Machine-learning estimates, not calculations

film of trigonal MgBe$_2$N$_2$(10$\bar{1}$1) on monoclinic HfSe$_3$(001) by ML-predicted r2SCAN+rVV10 -> work of separation (WoS) 0.63 J m⁻²
film of wurtzite-derived Mg$_2$PN$_3$(100) on TiSi2-type RuAl$_2$(111) by ML-predicted r2SCAN+rVV10 -> work of separation (WoS) 1.74 J m⁻²
I41/amd Sn(110) on P21/c Ag2SiS3(10-1) by ML-predicted r2SCAN+rVV10 (remark: this method failed a lab check: work of separation) -> work of separation (WoS) 0.54 J m⁻²
film of orthorhombic InI(001) on orthorhombic SrCaGe(101) by ML-predicted r2SCAN+rVV10 -> work of separation (WoS) 1.1 J m⁻²
NiAl(110)–LaOCl(001) interface by ML-predicted r2SCAN+rVV10 (remark: this method failed a lab check: a work of adhesion's change between two substrates) -> interfacial cleavage energy 0.31 J m⁻²
Cmcm ZrSi2(001) on I41/amd Sn(110) by ML-predicted r2SCAN+rVV10 -> work of separation (WoS) 1.56 J m⁻²
film of trigonal Ta$_2$C(01$\bar{1}$1) on face-centered cubic Ni(111) by ML-predicted r2SCAN+rVV10 -> work of separation (WoS) 4.29 J m⁻²
film of tetragonal CoPt(101) on fcc Pt(111) by ML-predicted r2SCAN+rVV10 -> work of separation (WoS) 3.8 J m⁻²